However they are worded, all statements below give machine-learned estimates of the named method's results, not calculations or measurements. Some random noise has been added.

Next is a copper–phosphorus defect pair (Cu_{i}–P_{Si}) in diamond cubic Si (Fd-3m), where surrogate HSE puts the binding energy E_b (neutral pair from neutral constituents, positive = bound) at 0.41 eV.
Result for Pd on Ge's site next to Pd on Ge's site in diamond-cubic Ge (Fd-3m), surrogate HSE level, binding energy (positive if they attract) (between neutral defects): 0.7 eV.
The entry for substitutional beryllium on the silicon site adjacent to substitutional copper on the silicon site in zincblende SiGe (an ordered alloy) records the surrogate HSE binding energy (positive if they attract) (between neutral defects) as 0.7 eV.
For the complex binding energy (neutral defects, energy released on pairing) of Pt on Ge's site next to interstitial Zr in zinc-blende SiGe (F-43m, an ordered alloy), surrogate HSE yields about 1.78 eV.
System: a substitutional S dopant adjacent to the Ru interstitial in Si; functional: surrogate HSE; binding energy of the complex (neutral defects, > 0 is attractive): 0.5 eV.
Estimated binding energy Eb (neutral pair from neutral constituents, positive if bound) for a manganese–selenium defect pair (MnSi–SeGe) in zinc-blende GeSi (F-43m, no. 216, alloy with ordered site occupancy) (surrogate HSE): about 2.60 eV.
